KSb0.5Ta0.5O3/SrSnO3, strained to BaHf0.25Ti0.75O3 (001) | an ML model of a dielectric-dependent hybrid + SOC (remark: this method failed a lab check) | barrier height for holes going from KTa0.5Sb0.5O3 to SrSnO3: 0.17 eV
Sr0.5Pb0.5Ti0.75Ge0.25O3/YSc0.5Lu0.5O3 on LaGaO3(001) | an ML model of a dielectric-dependent hybrid + SOC (remark: this method failed a lab check) | barrier height for holes going from Sr0.5Pb0.5Ti0.75Ge0.25O3 to YSc0.5Lu0.5O3: 0.61 eV
KNbO3/Ba0.5Pb0.5Zr0.75Ti0.25O3, strained to Ba0.5Pb0.5HfO3 (001) | an ML model of a dielectric-dependent hybrid + SOC (remark: this method failed a lab check) | barrier height for holes going from KNbO3 to Ba0.5Pb0.5Zr0.75Ti0.25O3: -0.11 eV
PbTi0.75Zr0.25O3/LaY0.25Sc0.75O3, strained to PbSnO3 (001) | an ML model of a dielectric-dependent hybrid + SOC (remark: this method failed a lab check) | barrier height for holes going from PbZr0.25Ti0.75O3 to LaSc0.75Y0.25O3: 0.99 eV
LaYO3/BiLuO3, strained to PrScO3 (001) | an ML model of a dielectric-dependent hybrid + SOC (remark: this method failed a lab check) | barrier height for holes going from LaYO3 to BiLuO3: -0.98 eV
Sr0.5Pb0.5Zr0.75Ti0.25O3/Ba0.5Sr0.5Ti0.25Ge0.75O3, strained to LaScO3 (001) | an ML model of a dielectric-dependent hybrid + SOC (remark: this method failed a lab check) | barrier height for holes going from Sr0.5Pb0.5Zr0.75Ti0.25O3 to Ba0.5Sr0.5Ti0.25Ge0.75O3: 0.68 eV
SrHfO3/Pb0.5Ba0.5SnO3, strained to SrTiO3 (001) | an ML model of a dielectric-dependent hybrid + SOC (remark: this method failed a lab check) | barrier height for holes going from SrHfO3 to Ba0.5Pb0.5SnO3: -0.51 eV
β-AlIn0.25Ga0.75O3/β-Al1.5In0.25Ga0.25O3 on β-Al0.25Ga1.75O3(010) | an ML model of a dielectric-dependent hybrid + SOC (remark: this method failed a lab check) | barrier height for holes going from β-AlIn0.25Ga0.75O3 to β-Al1.5In0.25Ga0.25O3: 0.12 eV
SrSn0.5Ti0.5O3/KNbO3 on Ba0.5Pb0.5HfO3(001) | an ML model of a dielectric-dependent hybrid + SOC (remark: this method failed a lab check) | barrier height for holes going from SrSn0.5Ti0.5O3 to KNbO3: -0.45 eV
β-Al1.25In0.5Ga0.25O3/β-Al0.75In0.5Ga0.75O3, strained to β-Al0.25In0.25Ga1.5O3 (001) | an ML model of a dielectric-dependent hybrid + SOC (remark: this method failed a lab check) | barrier height for holes going from β-Al1.25In0.5Ga0.25O3 to β-Al0.75In0.5Ga0.75O3: -0.22 eV
KTaO3/SrGe0.25Zr0.75O3, strained to BaSnO3 (001) | an ML model of a dielectric-dependent hybrid + SOC (remark: this method failed a lab check) | barrier height for holes going from KTaO3 to SrZr0.75Ge0.25O3: 0.39 eV
β-Ga2O3/β-Al0.5In0.5GaO3 on β-Al1.5Ga0.5O3(−201) | an ML model of a dielectric-dependent hybrid + SOC (remark: this method failed a lab check) | barrier height for holes going from β-Ga2O3 to β-Al0.5In0.5GaO3: -0.48 eV
β-Al0.5In0.25Ga1.25O3/β-Ga1.25Al0.75O3, strained to β-Al0.25In0.25Ga1.5O3 (−201) | an ML model of a dielectric-dependent hybrid + SOC (remark: this method failed a lab check) | barrier height for holes going from β-Al0.5In0.25Ga1.25O3 to β-Al0.75Ga1.25O3: 0.21 eV
SrHf0.5Zr0.5O3/LaScO3, strained to CaTiO3 (001) | an ML model of a dielectric-dependent hybrid + SOC (remark: this method failed a lab check) | barrier height for holes going from SrZr0.5Hf0.5O3 to LaScO3: -0.55 eV
β-Al1.5In0.5O3/β-Al0.75Ga1.25O3 on β-Al0.5In0.25Ga1.25O3(−201) | an ML model of a dielectric-dependent hybrid + SOC (remark: this method failed a lab check) | barrier height for holes going from β-Al1.5In0.5O3 to β-Al0.75Ga1.25O3: 0.01 eV
PbHfO3/Ba0.5Ca0.5Hf0.5Ti0.5O3, strained to PrScO3 (001) | an ML model of a dielectric-dependent hybrid + SOC (remark: this method failed a lab check) | barrier height for holes going from PbHfO3 to Ba0.5Ca0.5Hf0.5Ti0.5O3: 1.03 eV
Pb0.5Ba0.5TiO3/BiSc0.75Al0.25O3, strained to K0.5Ag0.5Ta0.75Sb0.25O3 (001) | an ML model of a dielectric-dependent hybrid + SOC (remark: this method failed a lab check) | barrier height for holes going from Ba0.5Pb0.5TiO3 to BiAl0.25Sc0.75O3: -0.07 eV
β-Al1.5In0.5O3/β-Al1.5Ga0.5O3 on β-Ga2O3(−201) | an ML model of a dielectric-dependent hybrid + SOC (remark: this method failed a lab check) | barrier height for holes going from β-Al1.5In0.5O3 to β-Al1.5Ga0.5O3: 0.32 eV
β-Ga1.5In0.5O3/β-Al0.5In0.25Ga1.25O3, strained to β-Al1.25Ga0.75O3 (001) | an ML model of a dielectric-dependent hybrid + SOC (remark: this method failed a lab check) | barrier height for holes going from β-In0.5Ga1.5O3 to β-Al0.5In0.25Ga1.25O3: 0.08 eV
β-Al0.75In0.5Ga0.75O3/β-Al0.25In0.5Ga1.25O3, strained to β-Ga2O3 (001) | an ML model of a dielectric-dependent hybrid + SOC (remark: this method failed a lab check) | barrier height for holes going from β-Al0.75In0.5Ga0.75O3 to β-Al0.25In0.5Ga1.25O3: -0.09 eV
KTaO3/LaScO3, strained to SrHf0.75Sn0.25O3 (001) | an ML model of a dielectric-dependent hybrid + SOC (remark: this method failed a lab check) | barrier height for holes going from KTaO3 to LaScO3: 0.11 eV
KTaO3/LaIn0.5Al0.5O3, strained to Sr0.5Ca0.5SnO3 (001) | an ML model of a dielectric-dependent hybrid + SOC (remark: this method failed a lab check) | barrier height for holes going from KTaO3 to LaAl0.5In0.5O3: 0.03 eV
SrGe0.25Sn0.75O3/Pb0.5Sr0.5SnO3, strained to AgTaO3 (001) | an ML model of a dielectric-dependent hybrid + SOC (remark: this method failed a lab check) | barrier height for holes going from SrSn0.75Ge0.25O3 to Sr0.5Pb0.5SnO3: -1.12 eV
Ba0.5Ca0.5Hf0.25Sn0.75O3/SrTi0.25Sn0.75O3, strained to KNbO3 (001) | an ML model of a dielectric-dependent hybrid + SOC (remark: this method failed a lab check) | barrier height for holes going from Ba0.5Ca0.5Hf0.25Sn0.75O3 to SrSn0.75Ti0.25O3: -0.26 eV